Learned estimates of DFT results for real and hypothetical materials (not first-principles results)

crystal, symmetry, case, functional, remark, result
CaLa7Y, I-4, "La migration by the interstitial mechanism, path: the easiest", ML-r²SCAN on a learned potential's paths, -, migration energy 0.2 eV
monoclinic Ta2NiAl, P21/m, (11-2)-oriented surface, ML-DFT-r2SCAN, -, surface energy γ 2.4 J/m^2
tetragonal CaAl2Se4, P4/nbm, -, ML-DFT-HSE06, -, electronic part of the relative permittivity (εel) 5.3
BaGe2NbN5, P63mc, -, ML-DFT-HSE06, -, estimated VBM–CBM gap 2.1 eV
enargite-type copper selenophosphate, -, "(230)-oriented surface, from the bulk band edges", ML-DFT-r2SCAN, -, VBM depth below vacuum 4.9 eV
VNi3/GaAs(001) interface, -, -, ML-DFT-r2SCAN, -, interfacial energy 1.0 J/m^2
monoclinic K2Si7As6, C2/m, -, ML-DFT-HSE06, -, estimated VBM–CBM gap 1.5 eV
orthorhombic Ca2YAuPd2Sn3, Amm2, -, ML-DFT-r2SCAN, -, bulk elastic modulus 81 GPa
Sr5Si3 on diamond(110), -, -, ML-r²SCAN with HSE06 band edges, this method failed a lab check, φBn 3.9 eV
tetragonal K2MoF6, P42/mnm, -, ML-r²SCAN+U, -, effective mass of electrons 31 mₑ
monoclinic SrCrRhO6, C2, -, ML-DFT-r2SCAN, -, effective mass of electrons 11 mₑ
Lu2Cr5O18, P1, -, ML-r²SCAN+rVV10, -, estimated VBM–CBM gap 2.3 eV
triclinic AgYO(AsO4), P-1, -, ML-DFT-HSE06, -, estimated VBM–CBM gap 2.2 eV
Pd, Fm-3m, dilute Mn solute, ML-DFT-r2SCAN, -, E_sol relative to the pure solute element -1.6 eV
monoclinic Sc2Ge2O7 (scandium pyrogermanate), C2/m, (021)-oriented surface, ML-DFT-r2SCAN, -, surface energy γ 1.1 J/m^2
"interface of CdSe with Hg0.375Cd0.5625Mg0.0625S0.375Se0.375Te0.25, strained to In0.75Ga0.25P (110)", -, -, ML-HSE06 + spin-orbit coupling, this method failed a lab check, conduction band offset (Hg0.375Cd0.5625Mg0.0625S0.375Se0.375Te0.25 relative to CdSe) -0.2 eV